Task: estimate the ML-HSE06 result for Ge32H26Mn2N4O10 (No. 2).
Answer: predicted band-gap energy 1.27 eV

Task: estimate the ML-r2SCAN+rVV10 with HSE06 band edges result for a Nd atom occupying an In lattice site in InGa2As3 (indium gallium arsenide) (No. 9) (optimal growth conditions for forming the defect) (remark: further charges may be stable).
Answer: formation energy for EF in the middle of the band gap 2.35 eV

Task: estimate the ML-r²SCAN result for a neutral O vacancy in Mg2Co3O8 (C2/m) (O-rich).
Answer: formation enthalpy 1.90 eV

Task: estimate the ML-HSE06 result for K2NbNpO6 (No. 139).
Answer: predicted band-gap energy 2.47 eV

Q: What does ML-r2SCAN+rVV10 with HSE06 band edges give for the lithium peroxide (10-10)/ScAuSn(110) heterointerface, lattice match 2?
A: The valence-band edge of LiO above that of ScAuSn is -2.22 eV.

Task: estimate the ML-r2SCAN+rVV10 result for Cd4AsTe2Cl (No. 121).
Answer: formation energy -0.51 eV per atom

Q: What does ML-r²SCAN give for ZrTi3N4 (No. 156)?
A: The plasma frequency is 4.59 eV.

Task: estimate the ML-optB86b-vdW result for CaSn3Se4 (No. 6).
Answer: formation energy -0.82 eV per atom

Task: estimate the ML-r²SCAN result for amorphous Cu69S31 oxide (remark: a learned potential made the glass).
Answer: εs 9.6

Task: estimate the ML-r2SCAN+rVV10 result for monolayer zirconium disulfide/vanadium disulfide.
Answer: ideal work of separation (unrelaxed) 0.25 J m-2

Q: What does ML-r2SCAN+rVV10 give for amorphous 54.6HfO2–36.1ZrO2–6.6Nb2O5–2.7Al2O3 (mol%) (remark: a learned potential made the glass)?
A: The formation energy E_f is -3.57 eV per atom.

Task: estimate the ML-HSE06 result for amorphous 76.5MgO–23.5Ta2O5 (mol%) (remark: a learned potential made the glass).
Answer: predicted E_gap (incl. tail states) 4.96 eV

Task: estimate the ML-r2SCAN+rVV10 with HSE06 band edges result for Se on Zn's site in Zn2TeSe (P42/nmc) (in the growth that favours it most) (remark: further charges may be stable).
Answer: formation energy for EF in the middle of the band gap 2.26 eV

Q: What does ML-r2SCAN+rVV10 give for tetragonal zirconia(100)/Y5Si3(0001) (remark: this method failed a lab check)?
A: The ideal work of separation (W_sep) is 2.23 J m-2.

Task: estimate the ML model of the study of a defect (r2SCAN, against HSE06's band edges) result for interstitial Cu in ZrSnO4 (Cmmm) (remark: further charges may be stable).
Answer: defect formation energy at mid-gap under the most favorable growth conditions 1.25 eV

Task: estimate the ML-r2SCAN+rVV10 result for the Sr2Cu2ThSe5(104) surface (No. 2).
Answer: E_vac − E_VBM 4.84 eV